Provenance: each value below was estimated by a machine-learned model emulating the named method, and none was calculated or measured. Some random noise has been added.

The value we adopt for the surrogate r2SCAN interface segregation energy of an extra Nb atom between lattice sites located at the Si(001)/Yb boundary (remark: an idealized interface) is about -1.2 eV.
[surrogate r2SCAN] The bulk-to-interface transfer energy (dopant energy at the best interface site minus that in the semiconductor) for an extra Pd atom between lattice sites at an interface site in the Ni2Ge/Ge(001) stack (remark: an idealized interface) is about -2.2 eV.
According to surrogate HSE06, the binding energy (drop in energy from two distant neutral defects to one neutral pair) for S at a site normally held by Ge immediately neighbouring the Hf_i defect in SiGe, ordered as zinc blende (the real alloy is random) equals 1.7 eV.
In surrogate HSE06, the incremental binding energy (separate cluster and interstitial minus the combined complex, all neutral) associated with one Al atom in an interstitial position added to a complex of one vacancy and two Ga on adjoining lattice sites in germanium is about 4.91 eV.
Within surrogate HSE06, the defect binding energy (pair and separate parts all uncharged, positive means bound) for a complex of interstitial Ta and the Se_As substitutional defect at nearest-neighbour separation in zinc-blende GaAs comes to 0.07 eV.
The segregation energy (dopant energy at the best interface site minus that inside the semiconductor) obtained with surrogate r2SCAN for one S atom in an interstitial position at the interface of Si(001) with an overlayer of TiN (rock salt) (remark: an idealized interface) is -1.8 eV.
System: Ir(111) on GaN(10-10) (wurtzite structure) with 3.0e14 B atoms per square centimetre trapped beneath the film (remark: not checked against measurements); functional: surrogate r2SCAN; separation energy per unit area (after relaxation, impurity kept on the side that minimizes the energy): about 2.58 J/m2.
The entry for HfO2(101) (tetragonal zirconia structure) coated with Re(0001), with H at 0.43 monolayer coverage at the boundary (remark: not checked against measurements) records the surrogate r2SCAN relaxed interfacial work of separation as 0.5 J/m².
System: an extra Sc atom between lattice sites in the interfacial region of ZrGe/Si(001) (remark: an idealized interface); functional: surrogate r2SCAN; best-site segregation energy: -3.64 eV.
Here the segregation energy (final minus initial energy as the dopant leaves the semiconductor interior for the best interface site) for B occupying one Ge site at an interface site in the EuSi2/Ge(110) stack (remark: an idealized interface) is given by surrogate r2SCAN as about -0.93 eV.
Based on surrogate r2SCAN, the segregation energy (final minus initial energy as the dopant leaves the semiconductor interior for the best interface site) for an extra H atom between lattice sites at the In/Si(110) interface (remark: an idealized interface) is estimated at about -0.60 eV.
[surrogate HSE06] The pair dissociation energy (energy needed to split the neutral pair into isolated neutral defects) for a complex of one Re atom in place of a host Si atom and the Mn-on-Ge substitution at nearest-neighbour separation in SiGe, ordered as zinc blende (the real alloy is random) is 1.8 eV.
